Output of a DFT surrogate for real and hypothetical materials (not calculations).

ML-r2SCAN on a learned potential's paths predicts that migration of the Ag vacancy in tetragonal Ag₃GeS₄ (No. 121) (path: the easiest) has a barrier height for migration of 0.44 eV. ML-r²SCAN gives Ga4P8Pd7Rh21 (P-4m2) a formation energy per atom of -0.59 eV/atom.